ML-r²SCAN gives MnCoBP (Cmcm, no. 63) a ferromagnetic stabilization energy relative to the lowest competing magnetic order of -17 meV per magnetic atom.
ML-r²SCAN gives LiNi2Pd9Te2 (P4/mmm) a width of the hyperbolic frequency range of 0.000 eV.